These calculated values have been blurred a little, so none is exact

{"compound": "monoclinic HfO2", "space_group": "P21/c", "system": "Sr on Hf's site next to interstitial Cu", "method": "approximate hybrid DFT (HSE06)", "charge-state transition level (+1/0) referenced to the VBM [eV]": 0.67}